Estimates, from a fitted model

# ML-estimated band gap [electron-volts]; ML-estimated coefficient of thermal conductivity [W m⁻¹ K⁻¹]; ML-estimated formation enthalpy [eV/atom]
AlSnPSe 1.17, 4.48, -0.60
HfSeO 2.48, 4.17, -2.68
Ba1.96Ca0.04ZnN2 1.34, 1.55, -0.60
Mg2N0.9P0.1I 3.03, 2.64, -1.02
SiO1.5S0.5 6.50, 6.7, -2.57
K3CdF5 7.27, 2.30, -2.81
Na1.6Li0.4GeTeO6 4.20, 2.83, -1.79
NdEr2.7Lu0.3S6 2.17, 1.34, -2.34
Ag3PS3 2.38, 0.370, -0.23
CdSe0.01S1.99Hg 1.49, 1.58, -0.49
Ag2BiBr5 2.27, 0.255, -0.62
SrZn3As4O14 4.17, 2.10, -1.81
monoclinic Ga4GeS7 (Pc) 3.27, 1.64, -0.84
BaGa2SnO6 3.92, 3.22, -2.39
CsTi0.1W1.9O6 3.08, 1.85, -2.31
Ta1.7Bi0.3W2O11 3.11, 2.86, -2.43